orthorhombic Ti<sub>2</sub>WC<sub>3</sub> (No. 71), neutral C vacancy (V<sub>C</sub>), C-rich | ML-r²SCAN | E<sub>f</sub> 0.04 eV